Estimated by a model fitted to DFT

- P6222 NbGe2(10-10) on Pm-3m ThTe(110): surrogate r2SCAN+rVV10 W<sub>sep</sub> 2.25 J/m²
- Al3Sc(111) on SnO(001) (litharge structure): surrogate r2SCAN+rVV10 (remark: this method failed a lab check: a work of adhesion's change between two substrates) W<sub>sep</sub> 0.75 J/m²
- Pnma CaH<sub>2</sub>(001)/C2/m Zn<sub>2</sub>V<sub>2</sub>O<sub>7</sub>(110) interface: surrogate r2SCAN+rVV10 W<sub>sep</sub> 1.11 J/m²
- P6/mmm ZrB<sub>2</sub>(0001)/P4<sub>2</sub>/mnm MgF<sub>2</sub>(101) interface: surrogate r2SCAN+rVV10 (remark: this method failed a lab check: work of separation) W<sub>sep</sub> 1.31 J/m²